Surrogate-model predictions

## h-BN (P63/mmc), Ta on B's site next to interstitial Fe
ML-predicted HSE06 results
binding energy E$_{b}$ (positive = bound) for neutral pair from neutral constituents: 2.05 eV